Estimated by a model fitted to DFT

Formula  Functional  Remark  W_sep [J m⁻²]
hexagonal WB2(0001) grown on cubic RbI(110)  surrogate r2SCAN+rVV10  this method failed a lab check: work of separation  0.69
bcc Cs(110) grown on rhombohedral SrCN2(01-12)  surrogate r2SCAN+rVV10  this method failed a lab check: work of separation  0.36
I4122 CdAs2(110) on P42/mnm Bi2MgO6(101)  surrogate r2SCAN+rVV10  -  2.36
tetragonal Bi2O2Se(101) grown on cubic LaN(100)  surrogate r2SCAN+rVV10  -  1.1
orthorhombic W2C(101) grown on rhombohedral ZrCl2(0001)  surrogate r2SCAN+rVV10  this method failed a lab check: work of separation  0.48
MAX-phase V2GaC(0001) grown on cubic Ca3SnO(110)  surrogate r2SCAN+rVV10  this method failed a lab check: work of separation  1.58
Pm-3m SrTiO3(100) on Pnma CaTiO3(001)  surrogate r2SCAN+rVV10  -  1.18
rhombohedral Bi4Se3(0001) grown on hexagonal Ti(10-10)  surrogate r2SCAN+rVV10  -  3.28
fcc Cu(111) grown on cubic HfW2(111)  surrogate r2SCAN+rVV10  -  4.19
hexagonal NbB2(0001) grown on monoclinic Ta2O5(110)  surrogate r2SCAN+rVV10  this method failed a lab check: work of separation  2.31
cubic BeSe(110) grown on olivine-type Ca2GeO4(010)  surrogate r2SCAN+rVV10  -  1.48
cubic LaZn(110) grown on monoclinic Pd7Se2(10-1)  surrogate r2SCAN+rVV10  -  3.27